Estimates from a network trained on simulations for known or invented materials (not simulated directly):

When MgAg2GeTe4 (I-4) is calculated with ML-DFT (r2SCAN), the isotopically pure average lattice thermal conductivity at 300 K (r2SCAN, BTE) is 0.99 W/m·K.
When YBi6TePt2 (R3m) is calculated with ML-PBEsol + spin-orbit coupling, the bulk resistivity at room temperature is 75 μΩ cm.
When the (10-12) surface plane of copper scandium sulfide (CuScS2) (P6_3/mmc) (from the bulk band edges) is calculated with ML-hybrid DFT (HSE06), the ionization energy is 5.69 eV.
When silver zinc oxide (Ag2Zn2O5) (P4_2mc) is calculated with ML-hybrid DFT (HSE06), the high-frequency dielectric constant is 5.79.
We ran ML-r²SCAN with HSE06 band edges on PtZn on 6H-SiC(0001) (remark: this method failed a lab check) and found that its electron injection barrier is 1.59 eV.
When Mo2SnNbUHfO12(210) (P4_2nm) is calculated with ML-DFT (r2SCAN), the E_surf is 1.11 J m-2.
We ran ML-DFT (r2SCAN) on amorphous C58Na35Si7 oxide (remark: a learned potential made the glass) and found that its εs is 5.84.
We ran ML-r²SCAN+rVV10 on the (010) surface of CaCdSe2 (Pnma) and found that its ionization energy is 5.64 eV.
When rubidium vanadium chloride (Rb6VCl8) (Fm-3m) is calculated with ML-r²SCAN+U+rVV10, the estimated bandgap is 3.03 eV.
We ran ML-r²SCAN with HSE06 band edges on a WC contact on GaAs(001) (remark: this method failed a lab check) and found that its electron injection barrier is 0.60 eV.
When hexagonal NiAs(10-10)/monoclinic Y2Si2O7(010) is calculated with ML-r²SCAN+rVV10 (remark: this method failed a lab check), the ideal work of separation (W_sep) is 0.66 J m-2.
When tetragonal TaP(001)/cubic InSb(110) is calculated with ML-r²SCAN+rVV10 (remark: this method failed a lab check), the ideal work of separation (W_sep) is 2.66 J m-2.
When Nb3Te4Se2 (C2/m) is calculated with ML-r²SCAN+rVV10, quasi-harmonic to first order, the direction-averaged linear expansion coefficient αL(300 K) computed with the r2SCAN functional is 16.5 10⁻⁶/K.
When amorphous GeSbTe (atomic ratio Ge:Sb:Te = 81:12:7) is calculated with ML-r²SCAN+rVV10 (remark: a learned potential made the glass), the volumetric mass density is 5.46 g/cm3.
We ran ML-DFT (r2SCAN) on a neutral Ge vacancy in CaNbGe3 (P63/mmc) (Ge-rich) and found that its energy of formation is 1.14 eV.
When K3Np2CrTe6 (C2/m) is calculated with ML-r²SCAN+rVV10, the electron band mass is 2.58 m_e.